Calculated results with some random noise added

With approximate HSE06, we obtain for In occupying one Hf site directly beside La occupying one Hf site in monoclinic HfO2 (remark: the host may rearrange around In_Hf–La_Hf(0)) a ε(0/-2) above the valence band maximum of 1.79 eV.
With approximate HSE06, we obtain for Mg at a B site beside B replacing a N atom in h-BN (P63/mmc) a E(0/-1) − E_VBM of 2.96 eV.